Crystal & Space group & Case & Theory & Remark & Result \\
\hline
a-Hf$_{0.58}$Ti$_{0.42}$O$_x$ & - & - & ML-r2SCAN+rVV10 & a learned potential made the glass & formation energy -3.56 eV/atom \\
tetragonal Sr$_2$Tl$_7$Al & P$\bar{4}$m2, #115 & - & ML-r²SCAN & - & bulk modulus 35.6 GPa \\
hexagonal ZnAlGeN$_3$ & P6$_1$, #169 & - & ML-r²SCAN & - & bulk modulus 193 GPa \\
β-(Al$_{0.625}$Ga$_{0.375}$)$_2$O$_3$/β-(Al$_{0.375}$Ga$_{0.625}$)$_2$O$_3$ on β-Al$_{1.5}$In$_{0.5}$O$_3$($\bar{2}$01) & - & - & an ML model of a dielectric-dependent hybrid+SOC & this method failed a lab check & hole barrier from the first layer into the second -0.18 eV \\
largely disordered Lu$_3$W/amorphous Al$_2$O$_3$ stack & - & - & ML-r²SCAN & a learned potential made the glass & unrelaxed work of separation 4.62 J/m² \\
Ra5SrTe6 & Pnma & at 300 K & ML-r2SCAN+rVV10 & - & isotopically pure lattice thermal conductivity 2.33 W/(m K) \\
monoclinic Mn$_{12}$Ge$_5$ & C2/m, #12 & - & ML-r²SCAN & - & plasma frequency 1.95 eV \\
monoclinic calcium selenite & P2$_1$/c, #14 & (10$\bar{1}$) face, from the bulk band edges & ML-r²SCAN & - & ionization energy 6.61 eV \\
triclinic LaPd$_{10}$Pt$_7$Rh$_6$ & P1, #1 & - & ML-r²SCAN & - & phonon-limited resistivity at 300 K 49 μΩ cm \\
CdTiO3 & Pmc21 & - & ML-r²SCAN & - & mean electron effective mass 1.41 m_e \\
BL RbBiP$_2$Se$_6$ & - & - & ML-r2SCAN+rVV10 & this method failed a lab check & work of separation 0.245 J/m² \\
PdCuAs6 & C2/m & (11-4) surface & ML-r²SCAN & - & surface energy 0.50 J/m2 \\
tetragonal MnAu & P4/mmm, #123 & (111) face & ML-RPBE & - & adsorption energy of H by RPBE 0.00 eV \\
tetragonal Mn$_3$Ga(112) on top of hexagonal GaS(0001) & - & - & ML-r2SCAN+rVV10 & this method failed a lab check & work of separation 0.48 J/m² \\
BL Nb$_2$AgF$_{12}$ & - & - & ML-r2SCAN+rVV10 & this method failed a lab check & work of separation 0.255 J/m² \\
PtBi2 on Si(111), with segregated Ti & - & - & ML-r²SCAN & - & interface energy 0.21 J/m² \\
Sr3Si2Sn3O11 & P-1 & - & ML-r2SCAN+D4 & - & formation energy -2.65 eV/atom \\
film of HfNi$_2$Ga on Ga$_2$AsSb(001) & - & - & ML-r2SCAN with HSE06 band edges & this method failed a lab check & electron barrier 0.02 eV \\
amorphous BeZrO$_3$/InP interface & - & - & ML-r2SCAN with hybrid band edges & a learned potential made the glass; this method failed a lab check & electron barrier 2.58 eV \\
rhombohedral BBrF$_6$ & R$\bar{3}$, #148 & (01$\bar{1}$2) face & ML-r²SCAN & - & surface energy 0.08 J/m2 \\
monoclinic AsO(PO$_4$) & C2/c, #15 & - & ML-r²SCAN & - & estimated band gap 3.64 eV \\
film of WP$_2$ on AlN(10$\bar{1}$0) & - & - & ML-r2SCAN with HSE06 band edges & this method failed a lab check & electron barrier 2.12 eV \\
Pm-3m NbIr3(110) on P63/mmc CuScO2(10-10) & - & - & ML-r2SCAN+rVV10 with HSE06 band edges & this method failed a lab check & electron barrier 1.87 eV \\
amorphous Si79La21 oxide & - & - & ML-r2SCAN with HSE06's shift & a learned potential made the glass; this method failed a lab check & estimated Tauc gap 6.58 eV \\
monoclinic cesium cadmium bromide & P2$_1$/m, #11 & - & ML-r2SCAN+rVV10 & - & estimated band gap 3.58 eV \\
Ni8O5 & C2/m & - & ML-r²SCAN & - & bulk modulus 176 GPa \\
tetragonal Ba$_2$MoO$_5$ & I4mm, #107 & Mo-on-Ba antisite & ML-HSE06 & further charges may be stable & transition level above valence band (+1/0) 3.75 eV \\
monoclinic CsNaZnS$_2$ & C2/c, #15 & - & ML-r2SCAN+rVV10 & without LO-TO splitting & highest zone-center phonon frequency 327 cm-1 \\
NiTc/amorphous Al$_2$O$_3$ stack & - & - & ML-r²SCAN & a learned potential made the glass & unrelaxed work of separation 1.72 J/m² \\
ScAg on GaAs(001) & - & - & ML-r²SCAN & - & interface energy -0.94 J/m² \\
film of YRh$_5$ on CdSe(0001) & - & - & ML-r²SCAN & - & interface energy -0.45 J/m² \\
monoclinic LaRu & C2/m, #12 & - & ML-r2SCAN, from the Fermi surface & - & mean plasma frequency 2.85 eV \\